All values below are estimates from a machine-learned model of what the named method would give, not calculations or measurements. Some random noise has been added.

For a single Mo interstitial and an interstitial Fe atom in adjacent positions in the Ge (Fd-3m) lattice (remark: all defects neutral), the pairwise binding energy expected from ML-predicted HSE06 is about 1.2 eV.
If you need the interfacial work of separation (both surfaces relaxed, impurity retained by the one that binds it more strongly) for TaN(001) (rock salt structure) coated with Ru(0001), with 2.1 atoms/nm² of H at the boundary (remark: this method has passed no lab check, and failed one on pairs that react), ML-predicted r2SCAN+rVV10 gives about 3.8 J/m².
Question: For an interface between RhSi (FeSi type) and Si(001) containing an extra Al atom between lattice sites (remark: an idealized interface), what is the segregation energy (dopant energy at the best interface site minus that inside the semiconductor) in ML-predicted r2SCAN? Answer: -2.8 eV.
If you need the pair binding energy for the nearest-neighbour pair of Mn on the Si sublattice and substitutional vanadium on the Si site in SiGe, ordered as zinc blende (the real alloy is random) (remark: all defects neutral), ML-predicted HSE06 gives 1.16 eV.
Density functional theory with ML-predicted HSE06 puts the neutral complex binding energy for an interstitial H atom and the Sb_Zr substitutional defect in adjacent positions in the ZrSiO4 lattice at 1.2 eV.
For TiN(001)/FeB-type TiB(210) with a sheet density of 8.9e14 Al atoms per cm² between film and substrate (remark: not checked against measurements), the work of separation (relaxed, with the impurity staying on whichever surface gives the lower energy) expected from ML-predicted r2SCAN is 0.9 J/m2.
